Output of a DFT surrogate for possibly hypothetical materials:

IrSi on 6H-SiC(000-1); ML-r2SCAN; interface energy E$_{int}$ 1.60 J m⁻²
MgZn3Pt2 (Immm), (100) surface; ML-r2SCAN; surface energy 1.18 J m⁻²
Hf$_{3}$Au$_{2}$ (I4/mmm, no. 139), Hf hopping between interstitial positions, path: the easiest; ML-r2SCAN on a learned potential's paths; migration barrier E$_{m}$ 0.54 eV
UW$_{2}$ (C2, no. 5); ML-vdW-DF-cx; estimated band gap E$_{g}$ 0.00 eV